Estimates for ideal, clean interfaces

P-3m1 ZrS2(0001)/R-3m GaGeTe(0001); ML-estimated r2SCAN+rVV10; work of separation: 0.3 J/m²
Sr(001) on VC(110); ML-estimated r2SCAN+rVV10 (remark: this method has passed no lab check, and failed one on pairs that react); work of separation: 2.5 J/m²
Pd(001) on LaOCl(001); ML-estimated r2SCAN+rVV10 (remark: this method failed a lab check: a work of adhesion's change between two substrates); work of separation: 0.7 J/m²
Fd-3m TiW(110) [bcc (110)] on Fm-3m Ag(111); ML-estimated r2SCAN+rVV10; work of separation: 2.9 J/m²
F-43m ZnSe(111)B/P21/m PbTi3O7(001); ML-estimated r2SCAN+rVV10; work of separation: 1 J/m²
P4/mmm CuAu(110)/Pm-3m KZnF3(110); ML-estimated r2SCAN+rVV10 (remark: this method failed a lab check: work of separation); work of separation: 0.6 J/m²
Fm-3m HfC(100)/Cmcm ZrSi2(021); ML-estimated r2SCAN+rVV10; work of separation: 2.1 J/m²
Pm-3m ZrIr3(111)/R-3m B13C2(0001); ML-estimated r2SCAN+rVV10; work of separation: 5.7 J/m²
Pm-3n Mo3Ge(100) on P6/mmm BaAg5(0001); ML-estimated r2SCAN+rVV10; work of separation: 2.5 J/m²
Fm-3m Rh(100)/Pnma Sr2Si(001); ML-estimated r2SCAN+rVV10 (remark: this method failed a lab check: work of separation); work of separation: 3 J/m²
Pm-3m SrMnO3(111) on P63mc BeO(0001)A; ML-estimated r2SCAN+rVV10; work of separation: 2.4 J/m²
Fm-3m TaN(100)/F-43m InAs(100); ML-estimated r2SCAN+rVV10 (remark: this method failed a lab check: work of separation); work of separation: 1.4 J/m²
Im-3m Fe(110)/Fm-3m Ag(110); ML-estimated r2SCAN+rVV10; work of separation: 2.7 J/m²
P-3m1 Ta2C(01-11)/Fd-3m Ge(100); ML-estimated r2SCAN+rVV10 (remark: this method failed a lab check: work of separation); work of separation: 2.4 J/m²
P4132 Nb3Al2C(100) on Fm-3m KCl(100); ML-estimated r2SCAN+rVV10 (remark: this method failed a lab check: work of separation); work of separation: 0.6 J/m²
Pm-3m FeCo(110)/Fdd2 Ba3P4(010); ML-estimated r2SCAN+rVV10 (remark: this method failed a lab check: work of separation); work of separation: 1.5 J/m²